# Predictions of a model fitted to DFT for real and hypothetical materials

When Ca2Ni3O8 (space group C2/m) is calculated with ML-r2SCAN, the electronic permittivity is 7.3.
When amorphous La0.68Si0.26Al0.06O1.63 is calculated with ML-r2SCAN (remark: a learned potential made the glass), the formation energy is -3.5 eV/atom.
When CuTaNbTe4 (space group Pm) is calculated with ML-r2SCAN, the predicted band gap is 0.0 eV.
We ran ML-r2SCAN+rVV10 on a Pd2Pt5Bi(100) slab (space group I4/mmm) and found that its surface energy is 1.8 J/m2.
We ran ML-r2SCAN on a Ca4Al6O12Te(110) slab (space group I-43m) and found that its surface energy is 1.4 J/m2.
When amorphous Ti0.53B0.23Al0.24OxNy (N/(N+O) = 0.76) is calculated with ML-r2SCAN+rVV10 (remark: a learned potential made the glass), the density is 3.6 g/cm³.
When amorphous Al49P36Ag15 oxide is calculated with ML-r2SCAN+rVV10 (remark: a learned potential made the glass), the Young's modulus is 80 GPa.
When I41/a BaWO4(001) on F-43m AlP(100) is calculated with ML-r2SCAN+rVV10 (remark: this method failed a lab check), the work of separation is 1.3 J/m².
We ran ML-r2SCAN on amorphous B13Fe82Zr5 (remark: a learned potential made the glass; the modulus is about 15% above a fully relaxed glass's) and found that its Young's modulus is 151 GPa.
We ran ML-HSE06 + spin-orbit coupling on In0.5625Ga0.4375As/In0.6875Al0.3125As0.6875P0.3125 on InP(001) (remark: this method failed a lab check) and found that its electron barrier from the first layer into the second is 0.4 eV.
We ran ML-r2SCAN with HSE06 band edges on the ZrRu–InAlP2 (001) interface (remark: this method failed a lab check) and found that its electron barrier is 1.0 eV.
When a MnGeO4(121) slab (space group P4/m) (from the bulk band edges) is calculated with ML-r2SCAN, the ionization potential is 8.0 eV.
We ran ML-r2SCAN on amorphous Mg0.4In0.33Ge0.27O1.435 (remark: a learned potential made the glass) and found that its static dielectric constant is 12.
We ran ML-r2SCAN on amorphous S82Se15Zr3 (remark: a learned potential made the glass) and found that its static dielectric constant is 5.3.
We ran ML-r2SCAN+rVV10 on NaLi2BiTeSe2 (space group P-3m1) and found that its bulk modulus is 36 GPa.
When a NbGa3 (101)/rhombohedral MoS2 (0001) stack is calculated with ML-r2SCAN+rVV10 with HSE06 band edges (remark: this method failed a lab check), the electron barrier is 0.5 eV.
We ran ML-r2SCAN+rVV10 on NbAu2 (10-11) on top of hexagonal La (0001) (remark: this method failed a lab check) and found that its work of separation is 3.0 J/m².
When amorphous Si0.74In0.18B0.08O1.87 is calculated with ML-r2SCAN with HSE06's shift (remark: a learned potential made the glass; this method failed a lab check), the predicted Tauc gap is 4.9 eV.
We ran ML-r2SCAN+rVV10 on amorphous In57Ga37W6 oxide (remark: a learned potential made the glass) and found that its density is 6.4 g/cm³.
When Sr7Li7YIn3N11 (space group Cc) is calculated with ML-r2SCAN+rVV10, the shear modulus is 48 GPa.
We ran ML-r2SCAN on Y10Al8InGa (space group P4/mmm) and found that its formation energy is -0.5 eV/atom.
When ZrAuZn3 (space group P21/m) is calculated with ML-HSE06, the predicted band gap is 0.0 eV.
When GaCa2AsN (space group I-42m) is calculated with ML-HSE06, the predicted band gap is 0.0 eV.
When RbBa3Ir2ReO12 (space group R3m) is calculated with ML-r2SCAN, the formation energy is -2.0 eV/atom.